# Neural-network predictions for real and hypothetical materials (not first-principles results)

[ML-r²SCAN] Sn2 Sr2 Zn15 (space group #166): real relative permittivity (n² − k²) at 633 nm = -18
[ML-r²SCAN] Cu3 Te2 (space group #216): real relative permittivity (n² − k²) at 633 nm = 5
[ML-r²SCAN] Zn6PdPt (space group P2/m): real relative permittivity (n² − k²) at 633 nm = -13
[ML-r²SCAN] La1 Si2 Zn3 (space group #12): real relative permittivity (n² − k²) at 633 nm = 1